Machine-learning estimates, not calculations

| formula | theory | remark | interface separation energy [J/m2] |
|---|---|---|---|
| KMgF$_3$ (100) deposited on ZnSe (110) | estimated r2SCAN+rVV10 | - | 0.3 |
| WP$_2$ (010) deposited on Pt$_2$B (0001) | estimated r2SCAN+rVV10 | - | 2.4 |
| PtF$_4$ (010) deposited on WS$_2$ (0001) | estimated r2SCAN+rVV10 | - | 0.5 |
| LaSb (100) deposited on MgTe (10-10) | estimated r2SCAN+rVV10 | this method failed a lab check: work of separation | 0.5 |
| PtSe$_2$ (0001) deposited on cubic GeTe (111) | estimated r2SCAN+rVV10 | this method failed a lab check: work of separation | 0.4 |
| VB (010) deposited on Ir$_4$Si$_5$ (001) | estimated r2SCAN+rVV10 | - | 4.8 |
| Immm V3B4(001) on P21/m TaS3(10-1) | estimated r2SCAN+rVV10 | - | 2.2 |
| PtSe$_2$ (0001) deposited on YSb (100) | estimated r2SCAN+rVV10 | - | 0.5 |